Values estimated by a neural network for known or invented materials (not first-principles results).

LaZrNbN3 (P21/m, no. 11) / ML-DFT (r2SCAN) / elastic tensor component C44: 126 GPa